| crystal | theory | remark | ΦBn [eV] |
|---|---|---|---|
| hexagonal PtSn(101̄0) on top of orthorhombic Sb₂Se₃(100) | ML-r2SCAN+rVV10 with HSE06 band edges | this method failed a lab check | 0.3 |
| C2/m TiO(201) on Pn-3m Ag2O(110) | ML-r2SCAN+rVV10 with HSE06 band edges | this method failed a lab check | 0.1 |
| Co2Si-type Ni₂Ge(001) on top of β-ThCl₄(101) | ML-r2SCAN+rVV10 with HSE06 band edges | this method failed a lab check | 1.4 |
| tetragonal CoGa₃(001) on top of rhombohedral BiAlO₃(112̄0) | ML-r2SCAN+rVV10 with HSE06 band edges | this method failed a lab check | 0.9 |
| CuAu-I-type MnPt(001) on top of hexagonal BN(0001) | ML-r2SCAN+rVV10 with HSE06 band edges | this method failed a lab check | 2.5 |
| face-centered cubic Au(111) on top of cubic AlAs(110) | ML-r2SCAN+rVV10 with HSE06 band edges | this method failed a lab check | 1.0 |
| tetragonal Ta₂B(001) on top of tetragonal HgCdTe₂(001) [zincblende (100)] | ML-r2SCAN+rVV10 with HSE06 band edges | this method failed a lab check | -0.4 |
| monoclinic Pt₆Si₅(001) on top of tetragonal BiOF(001) | ML-r2SCAN+rVV10 with HSE06 band edges | this method failed a lab check | 0.6 |
| cubic ScPt(110) on top of cubic C(110), fit 4 | ML-r2SCAN+rVV10 with HSE06 band edges | this method failed a lab check | 4.3 |
| orthorhombic ZrGe₂(001) on top of α-Li₂O(111) | ML-r2SCAN+rVV10 with HSE06 band edges | this method failed a lab check | 4.1 |
| cubic HoTe(100) on top of tetragonal Ba₂SnO₄(001) | ML-r2SCAN+rVV10 with HSE06 band edges | this method failed a lab check; 4f levels left out | 0.2 |
| hexagonal Zr(0001) on top of K2NiF4-type Ba₂ZrS₄(001) | ML-r2SCAN+rVV10 with HSE06 band edges | this method failed a lab check | -1.0 |